According to ML-r2SCAN meta-GGA, an AlCd gate on a-Al₂O₃, interfacial oxygen 2 nm⁻² (remark: a learned potential made the glass; this method failed a lab check) has a gate electrode EWF of 3.80 eV.

At the ML-r2SCAN meta-GGA level, an AlMg gate on a-ZrO₂ (remark: a learned potential made the glass; this method failed a lab check) shows a gate electrode EWF of 3.54 eV.

According to ML-r2SCAN meta-GGA, an Y₃Pd gate on a-HfO₂ (remark: a learned potential made the glass; this method failed a lab check) has a gate electrode EWF of 3.28 eV.

According to ML-r2SCAN meta-GGA, a crystalline Ni₃Ti gate on a-ZrO₂ (remark: a learned potential made the glass; this method failed a lab check) has a gate electrode EWF of 3.95 eV.

At the ML-r2SCAN meta-GGA level, a Bi₃Hf gate on a-HfO₂ (remark: a learned potential made the glass; this method failed a lab check) shows a gate electrode EWF of 3.85 eV.

At the ML-r2SCAN meta-GGA level, Al3Tl on amorphous HfO2 (remark: a learned potential made the glass; this method failed a lab check) shows a gate electrode EWF of 3.47 eV.

At the ML-r2SCAN meta-GGA level, a Fe₃W gate on a-HfO₂ (remark: a learned potential made the glass; this method failed a lab check) shows a gate electrode EWF of 4.10 eV.

According to ML-r2SCAN meta-GGA, a crystalline Ta₃MgC₄ gate on a-Al₂O₃ (remark: a learned potential made the glass; this method failed a lab check) has a gate electrode EWF of 3.98 eV.

According to ML-r2SCAN meta-GGA, MgAl on amorphous HfSiO4 (remark: a learned potential made the glass; this method failed a lab check) has a gate electrode EWF of 3.70 eV.

At the ML-r2SCAN meta-GGA level, a Pb₃Mo gate on a-HfSiO₄ (remark: a learned potential made the glass; this method failed a lab check) shows a gate electrode EWF of 4.23 eV.

At the ML-r2SCAN meta-GGA level, a largely disordered Lu₃Hf gate on a-HfO₂ (remark: a learned potential made the glass; this method failed a lab check) shows a gate electrode EWF of 3.40 eV.

At the ML-r2SCAN meta-GGA level, largely disordered LuPt on amorphous HfSiO4 with 7 O/nm² between them (remark: a learned potential made the glass; this method failed a lab check) shows a gate electrode EWF of 4.16 eV.

According to ML-r2SCAN meta-GGA, a crystalline W₃AlC₄ gate on a-HfO₂ (remark: a learned potential made the glass; this method failed a lab check) has a gate electrode EWF of 4.12 eV.

At the ML-r2SCAN meta-GGA level, a largely disordered LaW gate on a-ZrO₂ (remark: a learned potential made the glass; this method failed a lab check) shows a gate electrode EWF of 3.49 eV.

At the ML-r2SCAN meta-GGA level, Zn3Hf on amorphous SiO2 (remark: a learned potential made the glass; this method failed a lab check) shows a gate electrode EWF of 3.93 eV.

At the ML-r2SCAN meta-GGA level, crystalline Sc on amorphous Al2O3 (remark: a learned potential made the glass; this method failed a lab check) shows a gate electrode EWF of 3.35 eV.

According to ML-r2SCAN meta-GGA, a crystalline AgIr gate on a-ZrO₂ (remark: a learned potential made the glass; this method failed a lab check) has a gate electrode EWF of 4.53 eV.

According to ML-r2SCAN meta-GGA, a Sr₃Pd gate on a-ZrO₂ (remark: a learned potential made the glass; this method failed a lab check) has a gate electrode EWF of 3.53 eV.

According to ML-r2SCAN meta-GGA, a BeBi gate on a-HfO₂ (remark: a learned potential made the glass; this method failed a lab check) has a gate electrode EWF of 3.65 eV.

According to ML-r2SCAN meta-GGA, a ZrCu gate on a-SiO₂ (remark: a learned potential made the glass; this method failed a lab check) has a gate electrode EWF of 3.81 eV.

According to ML-r2SCAN meta-GGA, a MnGa gate on a-ZrO₂ (remark: a learned potential made the glass; this method failed a lab check) has a gate electrode EWF of 4.07 eV.

At the ML-r2SCAN meta-GGA level, a PtY gate on a-ZrO₂, interfacial oxygen 2 nm⁻² (remark: a learned potential made the glass; this method failed a lab check) shows a gate electrode EWF of 3.58 eV.

According to ML-r2SCAN meta-GGA, an Au₃Nb gate on a-HfO₂ (remark: a learned potential made the glass; this method failed a lab check) has a gate electrode EWF of 4.51 eV.

At the ML-r2SCAN meta-GGA level, a Zr₃Nb gate on a-HfO₂ (remark: a learned potential made the glass; this method failed a lab check) shows a gate electrode EWF of 3.54 eV.

According to ML-r2SCAN meta-GGA, W3N on amorphous ZrO2 with 4.5 O/nm² between them (remark: a learned potential made the glass; this method failed a lab check) has a gate electrode EWF of 4.45 eV.

At the ML-r2SCAN meta-GGA level, an Al₃Ga gate on a-ZrO₂ (remark: a learned potential made the glass; this method failed a lab check) shows a gate electrode EWF of 3.69 eV.

At the ML-r2SCAN meta-GGA level, a Ti₃Sc gate on a-Al₂O₃ (remark: a learned potential made the glass; this method failed a lab check) shows a gate electrode EWF of 3.55 eV.

According to ML-r2SCAN meta-GGA, Al3Os on amorphous Al2O3 with 4.5 O/nm² between them (remark: a learned potential made the glass; this method failed a lab check) has a gate electrode EWF of 3.80 eV.

According to ML-r2SCAN meta-GGA, a crystalline AgHfN₂ gate on a-Al₂O₃, interfacial oxygen 7 nm⁻² (remark: a learned potential made the glass; this method failed a lab check) has a gate electrode EWF of 5.28 eV.

According to ML-r2SCAN meta-GGA, largely disordered PtY on amorphous ZrO2 with 2 O/nm² between them (remark: a learned potential made the glass; this method failed a lab check) has a gate electrode EWF of 3.48 eV.

At the ML-r2SCAN meta-GGA level, a RuSc gate on a-Al₂O₃ (remark: a learned potential made the glass; this method failed a lab check) shows a gate electrode EWF of 3.57 eV.

At the ML-r2SCAN meta-GGA level, an AgSc gate on a-HfO₂, interfacial oxygen 4.5 nm⁻² (remark: a learned potential made the glass; this method failed a lab check) shows a gate electrode EWF of 3.50 eV.